Within ML-r2SCAN, the amorphous HfO2/MnTc interface (remark: a learned potential made the glass; this method failed a lab check) is found to have an eWF of 4.07 eV. crystalline HfVN2 on amorphous HfO2 with 7 O/nm² between them was studied in ML-r2SCAN (remark: a learned potential made the glass; this method failed a lab check), where its eWF equals 4.78 eV. Within ML-r2SCAN, the amorphous Al2O3/AlRe interface, interfacial oxygen 4.5 nm⁻² (remark: a learned potential made the glass; this method failed a lab check) is found to have an eWF of 4.23 eV. Within ML-r2SCAN, the amorphous ZrO2/Ni3Co interface, interfacial oxygen 7 nm⁻² (remark: a learned potential made the glass; this method failed a lab check) is found to have an eWF of 5.39 eV. the amorphous HfO2/largely disordered SrZr interface was studied in ML-r2SCAN (remark: a learned potential made the glass; this method failed a lab check), where its eWF equals 3.29 eV. the amorphous HfO2/Mo3Ni interface was studied in ML-r2SCAN (remark: a learned potential made the glass; this method failed a lab check), where its eWF equals 3.95 eV. CdMg on amorphous HfSiO4 was studied in ML-r2SCAN (remark: a learned potential made the glass; this method failed a lab check), where its eWF equals 3.67 eV. the amorphous ZrO2/largely disordered InY interface was studied in ML-r2SCAN (remark: a learned potential made the glass; this method failed a lab check), where its eWF equals 3.50 eV. Within ML-r2SCAN, the amorphous ZrO2/largely disordered PtBa interface, interfacial oxygen 4.5 nm⁻² (remark: a learned potential made the glass; this method failed a lab check) is found to have an eWF of 3.69 eV. Within ML-r2SCAN, the amorphous ZrO2/LaMo interface (remark: a learned potential made the glass; this method failed a lab check) is found to have an eWF of 3.56 eV. Within ML-r2SCAN, the amorphous Al2O3/CaIn interface (remark: a learned potential made the glass; this method failed a lab check) is found to have an eWF of 3.33 eV. Within ML-r2SCAN, the amorphous ZrO2/Ca3Nb interface (remark: a learned potential made the glass; this method failed a lab check) is found to have an eWF of 3.54 eV. the amorphous SiO2/BaNb interface was studied in ML-r2SCAN (remark: a learned potential made the glass; this method failed a lab check), where its eWF equals 2.80 eV. the amorphous HfO2/BaSb interface was studied in ML-r2SCAN (remark: a learned potential made the glass; this method failed a lab check), where its eWF equals 3.43 eV. crystalline PtW on amorphous HfO2 was studied in ML-r2SCAN (remark: a learned potential made the glass; this method failed a lab check), where its eWF equals 4.50 eV. the amorphous Al2O3/Tc3Al interface was studied in ML-r2SCAN (remark: a learned potential made the glass; this method failed a lab check), where its eWF equals 4.08 eV.